Estimates for ideal, clean interfaces

Compound  Theory  Remark  Interface separation energy [J/m^2]
WN(10-12)/BaO(100) interface  ML-estimated r²SCAN+rVV10  this method failed a lab check: work of separation  1.7
CuGaTe₂(110)/ScNiBi(110) interface  ML-estimated r²SCAN+rVV10  -  1.7